Estimated by a model fitted to DFT

[surrogate r2SCAN+rVV10] P6/mmm ScB2(11-20)/P42/nmc ZrO2(001) (remark: this method failed a lab check: work of separation): interfacial work of separation = 1.9 J/m²
[surrogate r2SCAN+rVV10] Pm-3m ScAl3(100)/R-3m CuAlO2(01-12) (remark: this method failed a lab check: work of separation): interfacial work of separation = 1.7 J/m²
[surrogate r2SCAN+rVV10] Fm-3m Pt(111)/Pm-3n Cr3Si(100): interfacial work of separation = 4.9 J/m²
[surrogate r2SCAN+rVV10] R-3m Y2C(0001)/P63mc BeO(0001)A (remark: this method failed a lab check: work of separation): interfacial work of separation = 2.4 J/m²
[surrogate r2SCAN+rVV10] Pnma HfSi(001)/I41/amd Mo2N(100): interfacial work of separation = 3 J/m²
[surrogate r2SCAN+rVV10] Fd-3m Ge(100)/P3121 Te(10-10): interfacial work of separation = 0.8 J/m²
[surrogate r2SCAN+rVV10] I4/mcm Ta2B(101)/I41/amd ScVO4(101) (remark: this method failed a lab check: work of separation): interfacial work of separation = 2.6 J/m²
[surrogate r2SCAN+rVV10] Pnma FeB(110) on I4/mmm In(110): interfacial work of separation = 1.6 J/m²
[surrogate r2SCAN+rVV10] F-43m VFeSb(100)/Pnma LaAsTe(001): interfacial work of separation = 1.8 J/m²
[surrogate r2SCAN+rVV10] Im-3m Ra(100)/Cmce Bi2TeO6(010) (remark: this method failed a lab check: work of separation): interfacial work of separation = 2.5 J/m²
[surrogate r2SCAN+rVV10] Fm-3m Fe3Si(110) on Fm-3m Co2FeAl(110): interfacial work of separation = 5.1 J/m²
[surrogate r2SCAN+rVV10] Cmcm ZrSi(010)/Fm-3m BaSe(100) (remark: this method failed a lab check: work of separation): interfacial work of separation = 0.5 J/m²